Surrogate-model predictions

{"formula": "B4 ZnO", "case": "Fe on the Zn sublattice directly beside the O monovacancy", "xc": "estimated HSE06", "stabilization energy of the pair in Fe_Zn(0) + v_O(+2) → Fe_Zn–v_O(+2) [eV]": 0.32}
{"formula": "SiGe, ordered as zinc blende (the real alloy is random)", "case": "nearest-neighbor pair of Zn substituting for Ge and P at a Ge site", "xc": "surrogate HSE06", "neutral-state association energy [eV]": 1.74}
{"formula": "zinc-blende GaAs", "sg": "F-43m", "case": "Be at a site normally held by Ga as a nearest neighbour of Na at a site normally held by Ga", "xc": "ML-predicted HSE06", "binding energy for Be_Ga(-1) + Na_Ga(-2) → Be_Ga–Na_Ga(-3) [eV]": -0.48}
{"formula": "monoclinic HfO2", "case": "B on the Hf sublattice directly beside Lu on the Hf sublattice", "xc": "estimated HSE06", "binding energy when E_F lies at mid-gap [eV]": 0.16}